Task: estimate the ML-r2SCAN result for Sc₃AgGa₂ (#123).
Answer: interband contribution to ε_2 at 3 eV 12.0

Task: estimate the ML-r2SCAN result for Ca2CuGa6Sn2 (P4/mmm).
Answer: interband contribution to ε_2 at 3 eV 11.9

Q: What does ML-r2SCAN give for Ga₆Fe₄Mo₂N₃ (#194)?
A: The interband contribution to ε_2 at 3 eV is 16.9.

Q: What does ML-r2SCAN give for Be₆Co₅Ga (#71)?
A: The interband contribution to ε_2 at 3 eV is 10.7.

Q: What does ML-r2SCAN give for TiIn₄Ga₈Ag₃ (#99)?
A: The interband contribution to ε_2 at 3 eV is 13.4.

Task: estimate the ML-r2SCAN result for Cu24Ge7Sb (Imm2).
Answer: interband contribution to ε_2 at 3 eV 12.6

Q: What does ML-r2SCAN give for Sc₂Zr₂Al (#15)?
A: The interband contribution to ε_2 at 3 eV is 13.5.

Q: What does ML-r2SCAN give for Y₆Zr₄Ta₅ (#12)?
A: The interband contribution to ε_2 at 3 eV is 13.6.

Task: estimate the ML-r²SCAN+rVV10 result for CaScAs (#129).
Answer: interband contribution to ε_2 at 3 eV 7.8

Q: What does ML-r2SCAN give for Ba₂NiIrAu₄ (#38)?
A: The interband contribution to ε_2 at 3 eV is 9.8.

Q: What does ML-r2SCAN give for MgAg4Au (F-43m)?
A: The interband contribution to ε_2 at 3 eV is 5.25.

Task: estimate the ML-r2SCAN result for La2RhPt4Al3 (I222).
Answer: interband contribution to ε_2 at 3 eV 11.0

Q: What does ML-r2SCAN give for CsCr₆Ge₅Te₁₈ (#164)?
A: The interband contribution to ε_2 at 3 eV is 11.8.

Q: What does ML-r2SCAN give for Ba₈RhSn₂ (#12)?
A: The interband contribution to ε_2 at 3 eV is 9.8.

Task: estimate the ML-r2SCAN result for Ce₃Sc₂ (#18).
Answer: interband contribution to ε_2 at 3 eV 13.5

Q: What does ML-r2SCAN give for Sr₄AlCuNiSn₈ (#221)?
A: The interband contribution to ε_2 at 3 eV is 10.9.

Task: estimate the ML-r2SCAN result for WAl2 (I4/mmm).
Answer: interband contribution to ε_2 at 3 eV 21.2

Task: estimate the ML-r2SCAN result for K₂Au₃Te₃ (#35).
Answer: interband contribution to ε_2 at 3 eV 6.14

Task: estimate the ML-r2SCAN result for Mg₃Ag₄Ge (#166).
Answer: interband contribution to ε_2 at 3 eV 9.9

Task: estimate the ML-r2SCAN result for Co₁₀HgMo₈Au₃ (#139).
Answer: interband contribution to ε_2 at 3 eV 23.4

Q: What does ML-r2SCAN give for Ti₄Bi₄As₉Rh₂ (#7)?
A: The interband contribution to ε_2 at 3 eV is 20.7.

Task: estimate the ML-r2SCAN result for YRhSn (P4/nmm).
Answer: interband contribution to ε_2 at 3 eV 11.1

Task: estimate the ML-r²SCAN+rVV10 result for ScCr3As3 (P4/nmm).
Answer: interband contribution to ε_2 at 3 eV 12.8

Q: What does ML-r2SCAN give for Sr3Rh2Pt (P4/mmm)?
A: The interband contribution to ε_2 at 3 eV is 6.83.